However they are worded, all statements below give machine-learned estimates of the named method's results, not calculations or measurements. Some random noise has been added.

In the ML-estimated HSE06 description of a defect pair in SiGe with the Hf_i defect next to F at an interstitial site, the binding energy (cost of moving the two defects far apart, all species neutral) is about 1.13 eV.
If you need the trapping energy (energy released when the neutral cluster binds one more neutral interstitial) for the Cu interstitial added to a vacancy with two Te on neighbouring lattice sites in Si, ML-estimated HSE06 gives 2.9 eV.
According to ML-estimated HSE06, the pair stabilization energy (energy saved by combining two neutral defects into a neutral complex) for a defect pair in SiGe, ordered as zinc blende (the real alloy is random) with an interstitial vanadium atom next to the As-on-Ge substitution equals about 0.7 eV.
Entry for the N_i defect with substitutional Si as its nearest neighbour in germanium: ML-estimated HSE06 pairing energy (isolated neutral defects minus neutral pair, positive if bound) = 1.23 eV.
The ML-estimated HSE06 prediction for the pair stabilization energy (energy saved by combining two neutral defects into a neutral complex) of the nearest-neighbour pair of one Co atom in place of a host Ge atom and a single Au interstitial in SiGe is about 1.41 eV.
